README: all listed values are machine-learned estimates of what the stated method would give and should not be cited as calculations or measurements. Some random noise has been added.

Going by ML-predicted r2SCAN, the relaxed separation work for Ag(111) in contact with Ru-ended RuSi(111) (caesium chloride structure) across an interface containing Cl at an areal density of 6.8 nm^-2 (remark: not checked against measurements) should be about 0.4 J/m².
The film-substrate work of separation (including relaxation, with the impurity remaining on the surface where it is more stable) that ML-predicted r2SCAN assigns to the Ru(0001)/HfO2(001) (baddeleyite structure) interface with Cl at a dose of 1.4e15 cm^-2 (remark: not checked against measurements) is about 0.1 J/m².
For the work of separation for an interface holding 10.0 N atoms per square nanometre between Ir(111) and TiO2(101) (rutile structure) (remark: this method failed a lab check: a work of adhesion's change between two substrates), the ML-predicted r2SCAN+rVV10 value is 0.4 J/m2.
In this work, the relaxed separation energy per unit area for TaN-ended TaN(11-21) (ε-TaN structure) coated with Cu(111), with a sheet density of 5.7e14 F atoms per cm² at the boundary (remark: not checked against measurements) at the ML-predicted r2SCAN level is about 0.06 J/m².
ML-predicted r2SCAN+rVV10 | the Rh(001)/fluorite-type CaF2(111) boundary decorated with 5.9 N atoms per square nanometre (remark: this method failed a lab check: a work of adhesion's change between two substrates) | work of separation (relaxed, with the impurity staying on whichever surface gives the lower energy) | about 0.51 J/m²
We consider Pb(111) on CaMoO4(112) (scheelite structure) with Cl at a coverage of 1.36 ML trapped beneath the film (remark: not checked against measurements), for which the ML-predicted r2SCAN relaxed work of separation (cost per unit area of detaching the film, with the impurity on the more favourable face) is about 0.09 J/m2.
When Sb(0001) bonded to NiSi(111) (MnP structure) with 1.1e15 B atoms per square centimetre in between (remark: not checked against measurements) is treated with ML-predicted r2SCAN, the relaxed work of separation (impurity left on the energetically preferred surface) is 0.42 J/m².
For TiAl(101) on Ti-ended Ti5Si3(0001) (Mn5Si3 structure) with a sheet density of 8.4e14 B atoms per cm² trapped beneath the film (remark: this method has passed no lab check, and failed one on pairs that react), ML-predicted r2SCAN+rVV10 gives the relaxed interfacial work of separation as about 4.1 J/m2.
